# Learned estimates of DFT results for known or invented materials (not first-principles results)

Sr$_{2}$AlPN$_{4}$ [Pmn2$_{1}$, orthorhombic] / ML-r2SCAN / sub-bandgap reflectance 0.132
RuSF$_{2}$ [P2$_{1}$, monoclinic] / ML-r2SCAN+rVV10 and HSE06 / sub-bandgap reflectance 0.177
LiGaF4 [P212121] / ML-r2SCAN and r2SCAN+rVV10 / sub-bandgap reflectance 0.0361
Ba$_{9}$HgP$_{4}$W$_{5}$O$_{32}$ [P2$_{1}$, monoclinic] / ML-r2SCAN+U and HSE06 / sub-bandgap reflectance 0.090
LiAgPa$_{2}$S$_{6}$ [R3, rhombohedral] / ML-HSE06 / sub-bandgap reflectance 0.221
RbAg$_{7}$Co$_{2}$O$_{6}$ [Fdd2, orthorhombic] / ML-r2SCAN and HSE06 / sub-bandgap reflectance 0.153
ZnTi$_{4}$O$_{8}$ [P1, triclinic] / ML-HSE06 / sub-bandgap reflectance 0.165
Na$_{4}$CdP$_{2}$ [R$\bar{3}$m, rhombohedral] / ML-HSE06 / sub-bandgap reflectance 0.148
Tl2NpF6 [C2/c] / ML-r2SCAN / sub-bandgap reflectance 0.080
Zn$_{3}$MnO$_{4}$ [P2/c, monoclinic] / ML-HSE06 / sub-bandgap reflectance 0.120
Na$_{2}$MnP$_{2}$Se$_{7}$ [P$\bar{1}$, triclinic] / ML-HSE06 / sub-bandgap reflectance 0.172
Mg2VO3(SbO4) [Cm] / ML-HSE06 / sub-bandgap reflectance 0.085
NpBr$_{3}$ [C2/m, monoclinic] / ML-r2SCAN and r2SCAN+rVV10 / sub-bandgap reflectance 0.124
ordered WSe$_{1.5}$S$_{0.5}$ [P$\bar{6}$m2, hexagonal] / ML-r2SCAN and r2SCAN+rVV10 / sub-bandgap reflectance 0.303
Ba$_{3}$Hg$_{3}$PdPt$_{4}$S$_{11}$ [Pmn2$_{1}$, orthorhombic] / ML-r2SCAN / sub-bandgap reflectance 0.245
Ta5V3Ag2F30 [P-3m1] / ML-r2SCAN+U and HSE06 / sub-bandgap reflectance 0.0483